Machine-learning estimates, not calculations

Crystal & Theory & Work of separation [J/m²] \\
\hline
monoclinic NbAs$_2$ (20$\bar{1}$) on top of tetragonal PdHg (110) & surrogate r²SCAN+rVV10 & 1.8 \\